Surrogate-model predictions

Compound, Space group, Case, Functional, Result
c-BN, -, Na on B's site next to a vacancy of B, ML-estimated HSE06, "energy lowering upon pairing, Na_B(-1) + v_B(0) → Na_B–v_B(-1) 2.92 eV"
4H-SiC, P63mc, single Bi atom replacing Si and a single Sc atom replacing Si side by side, surrogate HSE06, binding energy (positive if they attract) (Fermi level at mid-gap) 0.43 eV